{"formula": "CaZr0.5Sn0.5O3–La0.5Bi0.5InO3 heterointerface (substrate: LaAl0.5Sc0.5O3(001))", "xc": "an ML model of a dielectric-dependent hybrid+SOC", "remark": "this method failed a lab check", "ΔE_v (CaZr0.5Sn0.5O3 relative to La0.5Bi0.5InO3) [eV]": -1.50}
{"formula": "BiAl0.75Sc0.25O3/AgTa0.25Sb0.75O3 on SrTiO3(001)", "xc": "an ML model of a dielectric-dependent hybrid+SOC", "remark": "this method failed a lab check", "ΔE_v (BiAl0.75Sc0.25O3 relative to AgTa0.25Sb0.75O3) [eV]": 0.21}
{"formula": "SrHfO3–CaSnO3 heterointerface (substrate: NaTaO3(001))", "xc": "an ML model of a dielectric-dependent hybrid+SOC", "remark": "this method failed a lab check", "ΔE_v (SrHfO3 relative to CaSnO3) [eV]": 0.42}
{"formula": "Sr0.5Pb0.5TiO3–NaTaO3 heterointerface (substrate: PbSn0.75Ti0.25O3(001))", "xc": "an ML model of a dielectric-dependent hybrid+SOC", "remark": "this method failed a lab check", "ΔE_v (Sr0.5Pb0.5TiO3 relative to NaTaO3) [eV]": 0.99}
{"formula": "AgNbO3/PbHf0.5Ti0.5O3 on SrTiO3(001)", "xc": "an ML model of a dielectric-dependent hybrid+SOC", "remark": "this method failed a lab check", "ΔE_v (AgNbO3 relative to PbHf0.5Ti0.5O3) [eV]": -0.11}
{"formula": "CaZrO3/LaAl0.75Sc0.25O3 on SrSn0.5Ti0.5O3(001)", "xc": "an ML model of a dielectric-dependent hybrid+SOC", "remark": "this method failed a lab check", "ΔE_v (CaZrO3 relative to LaAl0.75Sc0.25O3) [eV]": -0.45}
{"formula": "Sr0.5Ca0.5TiO3–KTaO3 heterointerface (substrate: GdScO3(001))", "xc": "an ML model of a dielectric-dependent hybrid+SOC", "remark": "this method failed a lab check", "ΔE_v (Sr0.5Ca0.5TiO3 relative to KTaO3) [eV]": 0.37}
{"formula": "LaAl0.25Sc0.75O3/BaZrO3 on K0.5Ag0.5NbO3(001)", "xc": "an ML model of a dielectric-dependent hybrid+SOC", "remark": "this method failed a lab check", "ΔE_v (LaAl0.25Sc0.75O3 relative to BaZrO3) [eV]": 0.41}
{"formula": "K0.5Ag0.5TaO3/PbHfO3 on KTaO3(001)", "xc": "an ML model of a dielectric-dependent hybrid+SOC", "remark": "this method failed a lab check", "ΔE_v (K0.5Ag0.5TaO3 relative to PbHfO3) [eV]": -0.60}
{"formula": "PbTi0.25Ge0.75O3–BaTiO3 heterointerface (substrate: NaTaO3(001))", "xc": "an ML model of a dielectric-dependent hybrid+SOC", "remark": "this method failed a lab check", "ΔE_v (PbTi0.25Ge0.75O3 relative to BaTiO3) [eV]": 0.68}
{"formula": "BiScO3–KTa0.5Nb0.5O3 heterointerface (substrate: SrZrO3(001))", "xc": "an ML model of a dielectric-dependent hybrid+SOC", "remark": "this method failed a lab check", "ΔE_v (BiScO3 relative to KTa0.5Nb0.5O3) [eV]": 0.39}
{"formula": "β-Al0.5In0.5GaO3/β-Al0.5In0.25Ga1.25O3 on β-Al0.5In0.5GaO3(010)", "xc": "an ML model of a dielectric-dependent hybrid+SOC", "remark": "this method failed a lab check", "ΔE_v (β-Al0.5In0.5GaO3 relative to β-Al0.5In0.25Ga1.25O3) [eV]": 0.06}
{"formula": "BiSc0.5In0.5O3–KTa0.75Nb0.25O3 heterointerface (substrate: KTaO3(001))", "xc": "an ML model of a dielectric-dependent hybrid+SOC", "remark": "this method failed a lab check", "ΔE_v (BiSc0.5In0.5O3 relative to KTa0.75Nb0.25O3) [eV]": 0.85}
{"formula": "Sr0.5Pb0.5SnO3–LaScO3 heterointerface (substrate: SrTiO3(001))", "xc": "an ML model of a dielectric-dependent hybrid+SOC", "remark": "this method failed a lab check", "ΔE_v (Sr0.5Pb0.5SnO3 relative to LaScO3) [eV]": 0.56}
{"formula": "β-AlGaO3–β-Al0.5In0.25Ga1.25O3 heterointerface (substrate: β-AlIn0.5Ga0.5O3(010))", "xc": "an ML model of a dielectric-dependent hybrid+SOC", "remark": "this method failed a lab check", "ΔE_v (β-AlGaO3 relative to β-Al0.5In0.25Ga1.25O3) [eV]": -0.09}
{"formula": "PbZrO3–BaTiO3 heterointerface (substrate: GdScO3(001))", "xc": "an ML model of a dielectric-dependent hybrid+SOC", "remark": "this method failed a lab check", "ΔE_v (PbZrO3 relative to BaTiO3) [eV]": 0.63}
{"formula": "β-Al1.5Ga0.5O3/β-Al1.25Ga0.75O3 on β-Ga2O3(001)", "xc": "an ML model of a dielectric-dependent hybrid+SOC", "remark": "this method failed a lab check", "ΔE_v (β-Al1.5Ga0.5O3 relative to β-Al1.25Ga0.75O3) [eV]": -0.08}
{"formula": "β-Al0.75In0.25GaO3–β-Al1.25Ga0.75O3 heterointerface (substrate: β-Al0.25Ga1.75O3(001))", "xc": "an ML model of a dielectric-dependent hybrid+SOC", "remark": "this method failed a lab check", "ΔE_v (β-Al0.75In0.25GaO3 relative to β-Al1.25Ga0.75O3) [eV]": 0.18}
{"formula": "LaLuO3–Y0.5Bi0.5GaO3 heterointerface (substrate: BaSnO3(001))", "xc": "an ML model of a dielectric-dependent hybrid+SOC", "remark": "this method failed a lab check", "ΔE_v (LaLuO3 relative to Y0.5Bi0.5GaO3) [eV]": -0.44}
{"formula": "K0.5Ag0.5Ta0.5Nb0.5O3/PbTiO3 on K0.5Ag0.5TaO3(001)", "xc": "an ML model of a dielectric-dependent hybrid+SOC", "remark": "this method failed a lab check", "ΔE_v (K0.5Ag0.5Ta0.5Nb0.5O3 relative to PbTiO3) [eV]": -0.83}
{"formula": "β-In0.25Ga1.75O3–β-Al1.25In0.25Ga0.5O3 heterointerface (substrate: β-Ga2O3(010))", "xc": "an ML model of a dielectric-dependent hybrid+SOC", "remark": "this method failed a lab check", "ΔE_v (β-In0.25Ga1.75O3 relative to β-Al1.25In0.25Ga0.5O3) [eV]": 0.10}
{"formula": "Sr0.5Pb0.5TiO3–K0.5Na0.5Ta0.25Nb0.75O3 heterointerface (substrate: SrTiO3(001))", "xc": "an ML model of a dielectric-dependent hybrid+SOC", "remark": "this method failed a lab check", "ΔE_v (Sr0.5Pb0.5TiO3 relative to K0.5Na0.5Ta0.25Nb0.75O3) [eV]": 1.20}
{"formula": "SrHfO3–Ba0.5Pb0.5Hf0.75Ti0.25O3 heterointerface (substrate: BiSc0.25Lu0.75O3(001))", "xc": "an ML model of a dielectric-dependent hybrid+SOC", "remark": "this method failed a lab check", "ΔE_v (SrHfO3 relative to Ba0.5Pb0.5Hf0.75Ti0.25O3) [eV]": -0.91}
{"formula": "β-Ga2O3–β-Al0.25Ga1.75O3 heterointerface (substrate: β-Al0.5In0.25Ga1.25O3(001))", "xc": "an ML model of a dielectric-dependent hybrid+SOC", "remark": "this method failed a lab check", "ΔE_v (β-Ga2O3 relative to β-Al0.25Ga1.75O3) [eV]": 0.00}